| formula | symmetry | case | method | E_f [eV] |
|---|---|---|---|---|
| La2AlAs | Cmcm | neutral Al vacancy, Al-rich | ML-r²SCAN | 1.72 |
| LaCoN3 | P4bm | neutral V_N, N-rich chemical potentials | ML-r²SCAN | 0.24 |
| NbO2 (niobium dioxide) | R3m | neutral V_O, O-rich chemical potentials | ML-r²SCAN+rVV10 | 5.40 |
| Sc5Rh6Ga | P-6 | neutral V_Ga, Ga-rich chemical potentials | ML-r²SCAN | 2.80 |
| Y5AgS4 | I4/m | neutral V_Ag, Ag-rich chemical potentials | ML-r²SCAN+rVV10 | 0.83 |
| MgRh2Si2 | I4/mmm | neutral V_Rh, Rh-rich chemical potentials | ML-r²SCAN | 2.61 |
| MgFeP4O12 | C2 | neutral V_Fe, Fe-rich chemical potentials | ML-r²SCAN+U | 3.48 |
| Na4Ca4Si2S5 | R-3m | neutral V_S, S-rich chemical potentials | ML-r²SCAN | 5.19 |
| Mg2SiO4 (magnesium orthosilicate) | R-3 | neutral V_Mg, Mg-rich chemical potentials | ML-r²SCAN | 10.06 |
| PbY2TiO7 | P4122 | neutral O vacancy, O-rich | ML-r²SCAN | 1.93 |
| Na2AlBO4 | P21/c | neutral Na vacancy, Na-rich | ML-r²SCAN | 4.47 |
| cubic hafnium pyrovanadate | Pa-3 | neutral v_V, V-rich chemical potentials | ML-r²SCAN | 12.56 |
| Co2PdSn4 | R-3m | neutral V_Pd, Pd-rich chemical potentials | ML-r²SCAN | 1.35 |
| OsSn2 | Cm | neutral V_Os, Os-rich chemical potentials | ML-r²SCAN | 0.51 |
| La6N3S4Br | P1 | neutral N vacancy, N-rich | ML-r²SCAN | 3.19 |
| UPt4Au | F-43m | neutral U vacancy, U-rich | ML-r²SCAN | 4.00 |
| Ba2GaAsTe5 | Cmc21 | neutral Ba vacancy, Ba-rich | ML-r²SCAN+rVV10 | 5.91 |
| Ta12CrO33 | C2 | neutral V_Ta, Ta-rich chemical potentials | ML-r²SCAN | 14.68 |
| TaFeGe3 | Imm2 | neutral V_Ta, Ta-rich chemical potentials | ML-r²SCAN | 1.92 |
| Fe5B2Si | I4/mcm | neutral V_B, B-rich chemical potentials | ML-r²SCAN | 1.28 |
| AlAs (aluminum arsenide) | Cm | neutral V_As, As-rich chemical potentials | ML-r²SCAN+rVV10 | 4.41 |
| Sc4HfO8 | C2/m | neutral O vacancy, O-rich | ML-HSE | 6.62 |
| Ho2In2Fe4B7 | P6_3mc | neutral V_B, B-rich chemical potentials | ML-r²SCAN | 1.45 |
| K6Ag2O9 | Pmmn | neutral O vacancy, O-rich | ML-r²SCAN | 0.17 |
| Ti2Pd | P6_3/mmc | neutral V_Pd, Pd-rich chemical potentials | ML-GGA-PBEsol | 2.81 |
| La2S3 | P21/m | neutral La vacancy, La-rich | ML-r²SCAN | 8.58 |
| Hf2Mg2In2Se11 | I-42m | neutral V_Hf, Hf-rich chemical potentials | ML-r²SCAN+rVV10 | 6.55 |
| CaZrGe2O7 | C2 | neutral V_Ca, Ca-rich chemical potentials | ML-r²SCAN | 11.33 |
| Sr3Sn3Ge2S8 | P1 | neutral V_S, S-rich chemical potentials | ML-r²SCAN | 2.24 |
| GdNb7O19 | Pc | neutral V_O, O-rich chemical potentials | ML-r²SCAN | 4.70 |
| SrIrO4 | C2/c | neutral O vacancy, O-rich | ML-r²SCAN | 1.86 |
| Cu6Ni3Pd21Pt2 | C2/c | neutral V_Pt, Pt-rich chemical potentials | ML-r²SCAN | 1.38 |